Machine-learning estimates for real and hypothetical materials:

Formula & Space group & Theory & Estimated bandgap energy [eV] \\
\hline
AgHPbS2 & P-1 & ML-HSE06 & 2.1 \\
C1 Se2 & P3̄ & ML-HSE06 & 1.9 \\
Cd8 Mg30 Se23 Sn1 Te17 & Ama2 & ML-HSE06 & 1.9 \\
O5 Ta2 & C2/m & ML-GW (G₀W₀@r2SCAN) & 4.5 \\
As2 K1 O8 Sb1 & P3̄ & ML-HSE06 & 4.4 \\
Ag1 Ca2 Hf8 Hg4 O24 Y1 & Pm & ML-HSE06 & 3.2 \\
Mg2HgCdS4 & I-42m & ML-G0W0 with spin-orbit coupling & 3.0 \\
Cs2 Na12 Te7 & P3̄ & ML-G0W0 with spin-orbit coupling & 3.3 \\
Ag8 Ge1 Te6 & P1 & ML-HSE06 & 0.6 \\
Ce3 K7 Na1 Se10 & F23 & ML-HSE06 & 1.8 \\
O9 P3 Ru1 & P1̄ & ML-HSE06 & 2.7 \\
MnRhPo3 & R3m & ML-HSE06 & 0.0 \\
Pb1 Sc1 & I4₁/amd & ML-HSE06 & 0.0 \\
Br1 H1 Hg1 O1 & C2/m & ML-HSE06 & 2.5 \\
Cu2ZnYSi2Sb5Se & P1 & ML-HSEsol & 0.5 \\
CsKTi2ZnO6 & P-1 & ML-HSE06 & 5.4 \\